Surrogate-model predictions

When Rh$_{2}$P(110) deposited on NaYS$_{2}$(10$\bar{1}$1) is calculated with ML-estimated r2SCAN+rVV10 (remark: this method failed a lab check: work of separation), the work of separation per unit area is 1.1 J/m2.